A fitted model's guesses for materials that may not exist.

When K3Lu(AsO4)2 (P-3m1, no. 164) is calculated with ML-DFT-r2SCAN, the electron density of states mass is 0.48 m_e.
We ran ML-r2SCAN+rVV10 on C13H14Cl2Br2Pb (P21/m) and found that its electron density of states mass is 1.80 m_e.
When C12H12Br4CuN2 (P-1) is calculated with ML-r2SCAN+rVV10, the electron density of states mass is 11.9 m_e.
We ran ML-r2SCAN+rVV10 on C6H5NO5Se (C2/m) and found that its electron density of states mass is 5.0 m_e.
When Sc15InTa16O64 (C2, no. 5) is calculated with ML-DFT-r2SCAN, the electron density of states mass is 4.1 m_e.
When SrAs2O4 (I4/mmm, no. 139) is calculated with ML-DFT-r2SCAN, the electron density of states mass is 1.48 m_e.
We ran ML-r2SCAN+rVV10 on Si2OS3 (P2/c, no. 13) and found that its electron density of states mass is 1.24 m_e.
We ran ML-DFT-r2SCAN on Cs2TlSc3F12 (R-3m, no. 166) and found that its electron density of states mass is 8.5 m_e.
When Ra2Ca2CePu3O12 (Im-3m, no. 229) is calculated with ML-DFT-r2SCAN, the electron density of states mass is 15.1 m_e.
When YSbTe4 (C2/c, no. 15) is calculated with ML-DFT-r2SCAN, the electron density of states mass is 0.92 m_e.
When C8H8HoMoO9 (P-1) is calculated with ML-r2SCAN+rVV10, the electron density of states mass is 8.2 m_e.
When Cs6AgBr5 (C2/m) is calculated with ML-r2SCAN+rVV10, the electron density of states mass is 1.97 m_e.